Surrogate-model predictions

| Compound | Theory | Work of separation [J/m²] |
|---|---|---|
| MgAu(100)/Ta₂Se₃(101̄) | estimated r²SCAN+rVV10 | 1.11 |